Approximate values: calculated results with some random noise added.

Turning to P replacing Ge or Si at the interface between Ge and the Si(110) substrate (1.59 x 10^14 cm^-2), the approximate HSE06 hybrid DFT impurity energy in bulk germanium relative to bulk silicon amounts to 0.11 eV.
For H in an interstitial position (H_{i}) in cubic BAs (#216), approximate HSE06 hybrid DFT gives the donor ionization energy (0/+1) as 1.32 eV.
The approximate HSE06 hybrid DFT data give the charge-state transition level (-2/-1) under the CBM for a defect pair of an Y dopant on an Al site and a Zr dopant on an Al site (YAl–ZrAl) in α-Al2O3 (#167) (remark: some electrons of Y_Al–Zr_Al(-2) may be the host's own) as about 0.1 eV.
Within the approximate r2SCAN (Ansatz, relaxing) approximation, the segregation energy per defect for the Cu Σ11(332) grain boundary with O at interstitial site 2 and S substituted at the tight site takes the value about -0.23 eV.
